Machine-learning estimates, not calculations

## rutile SnO2 (P42/mnm), Br on O's site next to interstitial H
ML-predicted HSE06 results
pairing energy (Br_{O}[+1] + H_{i}[+1] → (Br_{O}–H_{i})[+2], positive = bound): -0.28 eV

## 4H-silicon carbide (#186), tin–gallium defect pair (SnSi–GaSi)
estimated HSE06 results
pairing energy (Ga_{Si}[−1] + Sn_{Si}[0] → (Ga_{Si}–Sn_{Si})[−1], positive = bound): -0.06 eV

## monoclinic hafnium oxide (#14), nitrogen–vacancy defect pair (N_{i}–V_{Hf})
ML-HSE06 results
pairing energy (Fermi energy at mid-gap, positive = bound): 3.29 eV

## α-quartz SiO2 (P3221), K on Si's site next to Zr on Si's site
ML-HSE06 results
pairing energy (Fermi energy at the conduction band edge, positive = bound): -0.08 eV

## beta-gallium oxide (#12), lithium–tungsten defect pair (Li_{i}–W_{Ga})
surrogate HSE06 results
pairing energy (W_{Ga}[0] + Li_{i}[+1] → (W_{Ga}–Li_{i})[+1], positive = bound): 0.07 eV

## cubic diamond (carbon), antimony–nitrogen defect pair (SbC–NC)
ML-predicted HSE06 results
pairing energy (Fermi energy at the valence band edge, positive = bound): -0.23 eV

## α-gallium nitride, titanium–silicon defect pair (TiGa–SiGa)
surrogate HSE06 results
pairing energy (Si_{Ga}[+1] + Ti_{Ga}[+1] → (Si_{Ga}–Ti_{Ga})[+2], positive = bound): -0.43 eV

## cubic gallium arsenide, hafnium–copper defect pair (HfGa–CuGa)
ML-estimated HSE06 results
pairing energy (Cu_{Ga}[−2] + Hf_{Ga}[+1] → (Cu_{Ga}–Hf_{Ga})[−1], positive = bound): 0.64 eV

## diamond cubic silicon, oxygen–tungsten defect pair (O_{i}–W_{Si})
estimated HSE06 results
pairing energy (W_{Si}[+1] + O_{i}[0] → (W_{Si}–O_{i})[+1], positive = bound): 0.28 eV

## cubic scandium oxide, vacancy–calcium defect pair (VSc–CaSc)
ML-HSE06 results
pairing energy (Ca_{Sc}[−1] + V_{Sc}[0] → (Ca_{Sc}–V_{Sc})[−1], positive = bound): 0.36 eV

## diamond-cubic germanium (#227), antimony–carbon defect pair (SbGe–CGe)
surrogate HSE06 results
pairing energy (Fermi energy at the valence band edge, positive = bound): -0.05 eV

## wurtzite aluminum nitride (#186), gallium–arsenic defect pair (GaN–AsN)
ML-HSE06 results
pairing energy (As_{N}[0] + Ga_{N}[+1] → (As_{N}–Ga_{N})[+1], positive = bound): 0.91 eV

## alpha-Al2O3 (R-3c), Nb on Al's site next to interstitial C
ML-estimated HSE06 results
pairing energy (Nb_{Al}[−1] + C_{i}[−2] → (Nb_{Al}–C_{i})[−3], positive = bound): 0.94 eV

## tetragonal strontium titanate, tin–oxygen defect pair (SnSr–OTi)
ML-predicted HSE06 results
pairing energy (neutral pair from neutral constituents, positive = bound): 0.46 eV

## IGZO (InGaZnO4) (#10), gallium–aluminum defect pair (GaZn–AlGa), ordered alloy phase
ML-HSE06 results
pairing energy (neutral pair from neutral constituents, positive = bound): 0.02 eV

## BN (F-43m), Zr on B's site next to a vacancy of B
estimated HSE06 results
pairing energy (Fermi energy at the conduction band edge, positive = bound): 2.16 eV

## periclase (magnesium oxide), vacancy–carbon defect pair (VMg–CO)
estimated HSE06 results
pairing energy (C_{O}[+1] + V_{Mg}[−2] → (C_{O}–V_{Mg})[−1], positive = bound): 2.13 eV

## ordered Hf0.5Zr0.5O2 (#7), strontium–aluminum defect pair (SrHf–AlZr), ordered alloy phase
ML-HSE06 results
pairing energy (Al_{Zr}[0] + Sr_{Hf}[0] → (Al_{Zr}–Sr_{Hf})[0], positive = bound): 1.35 eV

## monoclinic zirconia (#14), cobalt–silicon defect pair (Co_{i}–Si_{Zr})
ML-HSE06 results
pairing energy (Si_{Zr}[−1] + Co_{i}[0] → (Si_{Zr}–Co_{i})[−1], positive = bound): 1.25 eV

## bixbyite indium oxide (#206), strontium–chlorine defect pair (SrIn–ClO)
ML-estimated HSE06 results
pairing energy (neutral pair from neutral constituents, positive = bound): 2.52 eV

## zincblende cadmium telluride, vacancy–calcium defect pair (VCd–CaCd)
ML-estimated HSE06 results
pairing energy (Ca_{Cd}[0] + V_{Cd}[−2] → (Ca_{Cd}–V_{Cd})[−2], positive = bound): 0.11 eV